Estimates, from a fitted model

# ML-estimated Debye θ [K]; ML-estimated bulk modulus K [GPa]
SrCd2Si2: 280 56
CrGaFe1.19Co0.81: 420 172
BaRu2Sb2 [I4/mmm]: 230 65
Pt-Pb compound Pt5Pb4: 180 115
Mn2.66MgRh4B2 (manganese magnesium rhodium boride): 380 179
Cu5Pd: 320 150
GeNbSn: 340 122
VCoP (vanadium cobalt phosphide): 600 205